Read every value below as a machine-learned estimate of what the stated method would give, not as a calculation or measurement. Some random noise has been added.

What does ML-estimated DFT-HSE06 give for the binding energy Eb (> 0 is attractive) for neutral pair from neutral constituents of Sb on O's site next to interstitial Hf in theta-Al2O3 (C2/m)? about 4.7 eV.
This section concerns a defect pair of an Au dopant on a Ca site and a S dopant on a F site in cubic calcium fluoride, whose binding energy (positive = bound) for neutral pair from neutral constituents in ML-estimated DFT-HSE06 is 3.3 eV.
With the ML-estimated DFT-HSE06 functional, the pair binding energy for neutral defects (> 0 is attractive) for an aluminum vacancy paired with an interstitial gold atom (V$_{\mathrm{Al}}$–Au$_{\mathrm{i}}$) in zinc blende aluminum arsenide (F$\bar{4}$3m, #216) works out to 3.33 eV.
For the Pt-Ru pair ($\mathrm{Pt_{i}}$–$\mathrm{Ru_{i}}$) in C (No. 227), we find the ML-estimated DFT-HSE06 E$_{b}$ (neutral pair from neutral constituents, positive means attraction) to be 5.48 eV.
